Estimated by a model fitted to DFT

According to estimated HSE06 hybrid DFT, a pair made of a fluorine substitutional on carbon and chlorine in an interstitial position in 4H-silicon carbide in #186 (remark: shallow levels aren't counted) has a transition level ε(2+/+) measured from the VBM of 1.89 eV.